Machine-learning estimates, not calculations

Q: What does ML-hybrid DFT (HSE06) give for the Zn_In–Sr_In center in zinc-blende InP?
A: The E_bind for neutral defects (positive if bound) is 0.68 eV.